Surrogate-model predictions

When As migration by the interstitial mechanism in Al2O3 (C2/m) (θ-phase, charge +1) is calculated with ML-predicted r2SCAN meta-GGA, the migration barrier is 0.4 eV.

When the (C_i–Sn_In) defect complex in zinc blende InP (No. 216) is calculated with ML-HSE06 hybrid DFT, the binding energy (positive if they attract) (Fermi level at the conduction band's bottom) is 0.68 eV.

When Fe on Ga's site next to Sb on Ga's site in wurtzite GaN (P63mc) is calculated with ML-estimated HSE06 hybrid DFT, the binding energy (positive if they attract) (Fe_Ga(-1) + Sb_Ga(+2) → Fe_Ga–Sb_Ga(+1)) is 1 eV.

When migration of the vanadium interstitial in wurtzite BeO (No. 186) (charge state +2) is calculated with ML-estimated r2SCAN meta-GGA, the migration barrier is 1.93 eV.

When Al on Zr's site next to Ba on Zr's site in monoclinic ZrO2 (P21/c) is calculated with estimated HSE06 hybrid DFT (remark: shallow levels aren't counted), the transition level above valence band (0/-1) is 0.91 eV.

When the (Cu_Hf–C_Hf) defect complex in baddeleyite-type HfO2 is calculated with surrogate HSE06 hybrid DFT, the binding energy (positive if they attract) (C_Hf(+1) + Cu_Hf(+1) → C_Hf–Cu_Hf(+2)) is 1.21 eV.

We ran ML-predicted HSE06 hybrid DFT on the (Ga_i–Cr_i) defect complex in monoclinic Ga2O3 (remark: shallow levels aren't counted) and found that its transition level above valence band (+5/+4) is 2.21 eV.

We ran ML-HSE06 hybrid DFT on the (C_i–Ga_Zn) defect complex in wurtzite ZnO (No. 186) and found that its binding energy (positive if they attract) (between neutral defects) is 0.06 eV.

We ran surrogate r2SCAN meta-GGA on Ge migration by the vacancy mechanism in ZnSe (F-43m) (zinc-blende, on Zn's site, paired with a vacancy of Zn, charge -2) and found that its migration barrier is 1.54 eV.

When the (F_i–Al_Si) defect complex in 4H-SiC is calculated with ML-estimated HSE06 hybrid DFT, the binding energy (positive if they attract) (Fermi level at the conduction band's bottom) is -0.27 eV.

We ran ML-predicted HSE06 hybrid DFT on the (Cu_i–Be_Hf) defect complex in monoclinic ordered Hf0.5Zr0.5O2 (No. 7) (alloy with ordered site occupancy) (remark: shallow levels aren't counted) and found that its transition level above valence band (+2/+1) is 0.73 eV.

When vacancy-assisted diffusion of substitutional Se on O sites in hexagonal La2O3 (No. 164) (charge state 0) is calculated with surrogate r2SCAN meta-GGA, the migration barrier is 2.96 eV.